The following values are all machine-learning estimates of the named functional's results, rather than calculations or measurements. Some random noise has been added.

For a Nb–Si defect pair (Nb_{i}–Si_{Te}) in zinc-blende ZnTe, the pairing energy (neutral pair from neutral constituents, energy cost of separating the pair) at the estimated hybrid DFT (HSE06) level of theory is 3.40 eV.
We report the estimated hybrid DFT (HSE06) binding energy (positive if they attract) (between neutral defects) for the S_i–Ta_i center in zincblende SiGe (alloy in an ordered configuration) as 0.9 eV.
With the estimated DFT (r2SCAN) functional, the dopant segregation energy (best interface site relative to the semiconductor interior, negative if the interface is preferred) for the manganese interstitial at the buried interface of ScIr-covered Si(111) (remark: an idealized interface) works out to about -1.87 eV.
For a substitutional carbon impurity at the oxygen site next to interstitial tungsten in anatase titanium dioxide, estimated hybrid DFT (HSE06) gives the association energy (neutral pair from neutral constituents, energy cost of separating the pair) as about 5.0 eV.
Turning to magnesium at a site normally held by Si at the junction of Ti5Sn3 and Si(001) (remark: an idealized interface), the estimated DFT (r2SCAN) dopant segregation energy (positive if the dopant prefers the semiconductor interior to every interface site) amounts to about -2.84 eV.
For the Tl(0001)-on-TaN-terminated Ta2N(11-21) interface carrying 9.8 atoms of boron per square nanometre (remark: this method has passed no lab check, and failed one on pairs that react), we find the estimated r2SCAN+rVV10 work of adhesion (energy per area to part the interface into relaxed surfaces, leaving the impurity where the energy is lower) to be 1.7 J m-2.
The estimated hybrid DFT (HSE06) number for the association energy (positive if bound) for neutral defects of a titanium–zinc defect pair (Ti$_{\mathrm{i}}$–Zn$_{\mathrm{i}}$) in cubic B1 N1 (#216) is about 2.69 eV.
The estimated hybrid DFT (HSE06) E_bind for neutral pair from neutral constituents (positive means attraction) for a pair made of substitutional copper on the silicon site and substitutional calcium on the silicon site (CuSi–CaSi) in zinc-blende SiGe (F-43m, compositionally ordered alloy) is about 1.29 eV.
The estimated hybrid DFT (HSE06) prediction for the binding energy (positive if they attract) (between neutral defects) of the (Sc_Al + Ru_Al) complex in 2H-aluminum nitride is 0.6 eV.
With the estimated DFT (r2SCAN) functional, the bulk-to-interface segregation energy for the Se_Si substitutional defect at an interface site in the BeAu (relaxed from COD 1510595)/Si(111) stack (remark: an idealized interface) works out to -1.15 eV.
The estimated hybrid DFT (HSE06) number for the trapping energy (energy released when the neutral cluster binds one more neutral interstitial) of fluorine at an interstitial site added to a vacancy decorated with one Se on adjacent substitutional sites in diamond-cubic Ge (Fd-3m) is 1.99 eV.
For the segregation energy per atom (most stable interface position minus a position inside the semiconductor) of nickel at an interstitial site placed at the YIn-on-Si(111) interface (remark: an idealized interface), estimated DFT (r2SCAN) yields -2.2 eV.
The short answer is that the estimated DFT (r2SCAN) best-site segregation energy for the Be_Ge substitutional defect at the Ge(111) face beneath a layer of Pt3Si (remark: an idealized interface) is -0.7 eV.
Method: estimated hybrid DFT (HSE06); property: binding energy (positive if they attract) (between neutral defects); structure: W_i–Nb_i in tetragonal SnO; value: about 0.34 eV.
As for Bi on Be's site next to interstitial Cl in wurtzite BeO (P63mc), the pairing energy for neutral pair from neutral constituents (positive means attraction) with estimated hybrid DFT (HSE06) comes out at 5.1 eV.
